| Compound | Symmetry | System | Theory | Remark | Result |
|---|---|---|---|---|---|
| Cd1 Cu2 O4 | I41/amd, tetragonal | at 300 K | ML-DFT-r2SCAN | - | median heat-carrier speed 3.2 km/s |
| MgGeSb2 | I-42d | Ga on Ge's site, in the growth that favours it most | ML-r2SCAN+rVV10 with HSE06 band edges | further charges may be stable | defect formation energy at the valence band maximum (q = +1) 1.2 eV |
| As2 Si2 Zr5 | Cmce, orthorhombic | - | ML-DFT-r2SCAN | - | VLT (10 nm film) 31 % |
| Fe3 Pt1 S2 | P63/mmc, hexagonal | - | ML-DFT-r2SCAN | - | small-sphere absorption in water over the 400–700 nm range 18 μm²/μm³ |